Estimates, from a fitted model

# ML-estimated band gap [eV]; ML-estimated Debye temperature θ_D [K]
Li2Zn0.98Cd0.02GeSe4 = 2.13 253
MoS0.29Se1.71 = 1.61 261
AlIBr6 = 2.13 114
calcium strontium zirconium nitride Ca0.5Sr0.5ZrN2 = 1.73 576
thallium iron oxide Tl2Fe3O4 = 1.38 232
Rb0.24Cs1.76TeCl6 = 2.80 141
Fm-3m Cs2AgBi0.68Sb0.32Br6 = 2.14 137
Sc0.95Y0.05CuCa0.01O2 = 3.92 445